Q: What does ML-r2SCAN give for LuInO3 (P-1)?
A: The estimated bandgap is 2.70 eV.

Task: estimate the ML-r2SCAN+rVV10 with HSE06 band edges result for monolayer BiOBr on As(01-12) (remark: this method failed a lab check).
Answer: Φ_Bn -0.21 eV

Task: estimate the ML-r2SCAN result for the (001) surface of Hf4AgZn (P-42m).
Answer: specific surface energy 1.60 J m⁻²

Q: What does ML-HSE06 give for Cs3TiOF5 (I4mm)?
A: The estimated bandgap is 6.11 eV.

Task: estimate the ML-r2SCAN+rVV10 with HSE06 band edges result for the point defect In_{C} in C11H9N5O6 (P-1) (remark: further charges may be stable).
Answer: (+/0) donor level above the valence band 1.23 eV

Q: What does ML-HSE06 give for RbScSe2O8 (P2221)?
A: The ion-clamped dielectric constant is 2.62.

Q: What does ML-r2SCAN+rVV10 with HSE06 band edges give for cubic Nb3Pt (111) on half-Heusler HoNiSb (110) (remark: this method failed a lab check; 4f levels left out)?
A: The Φ_Bn is 0.21 eV.

Task: estimate the ML-r2SCAN+rVV10 result for CoMgSb3 (Pnna).
Answer: shear modulus 37.2 GPa

Q: What does ML-r2SCAN give for RhAuSn3 (R3m)?
A: The ΔE_f is -0.25 eV/atom.

Q: What does ML-r2SCAN+rVV10 with HSE06 band edges give for cubic TiN (100) on tetragonal HfO2 (101) (remark: this method failed a lab check)?
A: The Φ_Bn is 1.65 eV.

Task: estimate the ML-r2SCAN+rVV10 result for glassy Ge0.59Se0.29Sb0.06In0.06 (remark: a learned potential made the glass).
Answer: density (d) 5.21 g/cm³

Q: What does ML-r2SCAN give for melt-quenched amorphous Mo0.74Si0.2B0.06 (remark: a learned potential made the glass; the modulus is about 15% above a fully relaxed glass's)?
A: The Young's modulus is 202 GPa.